Approximate values: calculated results with some random noise added.

Within the approximate r²SCAN+rVV10 approximation, the work per unit area to separate the interface into two free surfaces for P-3m1 PtSe2(0001) on I4/mcm Hf2Si(101) takes the value about 2.02 J/m².
Approximate r²SCAN+rVV10 puts the work per unit area to separate the interface into two free surfaces for Pt2Ge(11-21)/Bi2Te2Se(0001) (remark: this method failed a lab check: work of separation) at about 0.94 J/m².
Approximate r²SCAN+rVV10 work per unit area to separate the interface into two free surfaces for P63/mmc La(0001) on Pm-3n Nb3Pt(111): 3.6 J/m².
The table lists the approximate r²SCAN+rVV10 work per unit area to separate the interface into two free surfaces for KZnF3(100)/Ge(100) as 0.28 J/m².
For PtS2(0001)/SnS(100), the work per unit area to separate the interface into two free surfaces expected from approximate r²SCAN+rVV10 is 0.06 J/m².
For ScGe(010)/Sn(100), we find the approximate r²SCAN+rVV10 work per unit area to separate the interface into two free surfaces to be 1.40 J/m².
Method: approximate r²SCAN+rVV10; property: work per unit area to separate the interface into two free surfaces; structure: P41212 SiO2(001) on P42/nmc HfO2(001); value: 3.51 J/m².
